All values below are estimates from a machine-learned model of what the named method would give, not calculations or measurements. Some random noise has been added.

The value we adopt for the ML-r2SCAN+rVV10 work of separation (relaxed separated slabs minus the joined interface, per unit area, with the impurity on its preferred side) of the Rh(001)/spinel-type ZnGa2O4(001) interface after the addition of O at 0.60 monolayer coverage (remark: this method failed a lab check: a work of adhesion's change between two substrates) is 0.7 J/m2.
Next is the Re/Si(110) heterointerface hosting the Fe interstitial (remark: an idealized interface), where ML-r2SCAN puts the minimum segregation energy (interface minus semiconductor interior, at the most favourable site) at -1.93 eV.
The short answer is that the ML-HSE06 binding energy (separated minus paired, all defects neutral) for substitutional Bi on the Si site as a nearest neighbour of one F atom in an interstitial position in SiO2 is 5.42 eV.
For one Co atom in an interstitial position as a nearest neighbour of a vacancy on the N sublattice in wurtzite AlN, ML-HSE06 gives the neutral-pair binding energy as about 3.5 eV.
